Machine-learning estimates, not calculations

Formula, Symmetry, Case, Method, Remark, Result
zinc-blende ZnS, F-43m, Ge_{Zn}-H_{i} associate, estimated HSE06, -, Eb for (Ge_{Zn}–H_{i}) (q = +1) formed from Ge_{Zn} (q = 0) + H_{i} (q = +1) (> 0 is attractive) 1.15 eV
monoclinic zirconium(IV) oxide, P21/c, Hf_{Zr}-C_{i} associate, ML-predicted HSE06, shallow levels aren't counted, ε(0/−) − Ev 3.56 eV
bixbyite In2O3, Ia-3, interstitial Fe next to interstitial Na, ML-estimated HSE06, -, Eb for (Fe_{i}–Na_{i}) (q = +2) formed from Fe_{i} (q = +1) + Na_{i} (q = +1) (> 0 is attractive) -0.25 eV
rutile tin(IV) oxide, -, Mg_{Sn}-Li_{i} associate, ML-estimated HSE06, -, Eb for neutral defects (> 0 is attractive) 2.83 eV
diamond cubic elemental silicon, -, Y_{Si}-Ni_{i} associate, estimated HSE06, shallow levels aren't counted, Ec − ε(+/0) 0.67 eV
ferroelectric orthorhombic hafnium(IV) oxide, -, Be_{Hf}-Mg_{Hf} associate, ML-estimated HSE06, -, Eb for Fermi level at the conduction band minimum (> 0 is attractive) -0.4 eV
ZrSiO4, I41/amd, In on Si's site next to a vacancy of Zr, estimated HSE06, -, Eb for (In_{Si}–v_{Zr}) (q = -4) formed from In_{Si} (q = -1) + v_{Zr} (q = -3) (> 0 is attractive) -0.08 eV
hexagonal lanthanum sesquioxide, -, F_{O}-Te_{O} associate, ML-estimated HSE06, shallow levels aren't counted, ε(5+/3+) − Ev 1 eV
α-quartz SiO2, P3221, C on Si's site next to Zn on Si's site, ML-estimated HSE06, shallow levels aren't counted, ε(0/−) − Ev 1.94 eV
2H-aluminium nitride, -, In_{Al}-P_{N} associate, ML-predicted HSE06, -, Eb for neutral defects (> 0 is attractive) -0.05 eV
zinc-blende SiGe, -, "Mg_{Si}-O_{i} associate, atomically ordered alloy", surrogate HSE06, shallow levels aren't counted, ε(−/2−) − Ev 0.58 eV
carbon, Fd-3m, B_{C}-Ca_{C} associate, surrogate HSE06, -, Eb for Fermi level at the conduction band minimum (> 0 is attractive) -3.08 eV
2H-MoS2, P63/mmc, Si on S's site next to Ta on Mo's site, ML-estimated HSE06, shallow levels aren't counted, Ec − ε(0/−) 1.07 eV
β-gallium sesquioxide, C2/m, Y_{Ga}-Zr_{Ga} associate, ML-HSE06, -, Eb for neutral defects (> 0 is attractive) 0.07 eV
zinc-blende gallium monoarsenide, F-43m, Cu_{Ga}-Sr_{Ga} associate, ML-predicted HSE06, -, Eb for (Cu_{Ga}–Sr_{Ga}) (q = +1) formed from Cu_{Ga} (q = 0) + Sr_{Ga} (q = +1) (> 0 is attractive) 0.56 eV
wurtzite zinc monoxide, P63mc, Ca_{Zn}-Li_{i} associate, ML-HSE06, -, Eb for neutral defects (> 0 is attractive) 0.06 eV
α-aluminum(III) oxide, -, C_{O}-In_{Al} associate, ML-HSE06, -, Eb for (C_{O}–In_{Al}) (q = -1) formed from C_{O} (q = -1) + In_{Al} (q = 0) (> 0 is attractive) 0.5 eV
wurtzite GaN, P63mc, interstitial Cr next to interstitial Cr, surrogate HSE06, -, Eb for (Cr_{i}–Cr_{i}) (q = 0) formed from Cr_{i} (q = 0) + Cr_{i} (q = 0) (> 0 is attractive) 1.35 eV
rock-salt magnesium monoxide, -, Re_{Mg}-v_{O} associate, ML-predicted HSE06, shallow levels aren't counted, ε(+/0) − Ev 4.78 eV
rutile germanium(IV) oxide, -, "As hopping between interstitial positions, charge state +5", ML-r2SCAN, -, migration barrier 1.3 eV
tetragonal tin(II) oxide, -, "Pd hopping between interstitial positions, charge state 0", estimated r2SCAN, -, migration barrier 0.63 eV
tungstenite (tungsten(IV) sulfide), P63/mmc, O_{S}-Sr_{W} associate, estimated HSE06, shallow levels aren't counted, ε(−/2−) − Ev 0.77 eV
Cu2O, Pn-3m, Ta on Cu's site next to a vacancy of Cu, ML-estimated HSE06, -, Eb for Fermi level in the middle of the gap (> 0 is attractive) 1.5 eV
fluorite-type calcium difluoride, -, "Pt hopping between interstitial positions, charge state 0", ML-r2SCAN, -, migration barrier 1.09 eV